| compound | space group | system | method | remark | result |
|---|---|---|---|---|---|
| Dy3CuSiS7 | P63 | missing Dy atom (VDy), in the growth that favours it most | ML-r2SCAN+rVV10 with HSE06 band edges | further charges may be stable | defect formation energy at the valence band maximum (q = -1) 3.8 eV |
| NaLiSrS2 | P3m1 | - | ML-r²SCAN | - | ΔE(VB1–VB2) 0.00 eV |
| Y2VPt | P42/mmc | - | ML-r²SCAN | - | reflectivity (450 nm) 49 % |
| Ba3NiP4 | Immm | - | ML-r2SCAN+rVV10 | - | interband part of Im ε(ω) at a photon energy of 5 eV 7.0 |
| Ca4Y6O13 | Amm2 | - | ML-r²SCAN | - | total IR intensity 18158 km/mol |
| TiPd2Au6 | C2/m | - | ML-r²SCAN | - | total magnetic moment per atom 0.00 μB/atom |
| ordered Ti0.5Hf0.5Zn2 | F-43m | - | ML-r²SCAN | - | real part of the dielectric function at 633 nm -4 |
| Ra2GaRuO6 | Fm-3m | - | ML-r2SCAN shifted to the HSE06 gap | - | ideal solar cell efficiency for a 0.5 μm thick absorber with direct absorption only 10 % |
| Rb2NaInF6 | R-3m | - | ML-r²SCAN | - | conduction-band Fröhlich electron–phonon coupling constant 6 |
| RbAlZnAu | P312 | - | ML-r²SCAN | - | interband part of Im ε(ω) at a photon energy of 2 eV 8 |
| TiPdAuAl | F-43m | - | ML-r²SCAN | - | reflectivity (450 nm) 42 % |
| CaPdAl6 | P4/mmm | - | ML-r²SCAN | - | volume-normalized absorption cross section of a small nanosphere in water (700–1350 nm) 6.4 μm²/μm³ |